Machine-learning estimates for possibly hypothetical materials (not simulated directly)

Compound & Symmetry & Case & Theory & Remark & Result \\
\hline
PdBi2/single-layer WSi2N4 junction & - & - & ML-r2SCAN+rVV10 with HSE06 band edges & this method failed a lab check & E_c − E_F at the interface 0.69 eV \\
Nb3Al2N & P4132 & neutral N vacancy, N-rich & ML-r2SCAN & - & formation energy 3.28 eV \\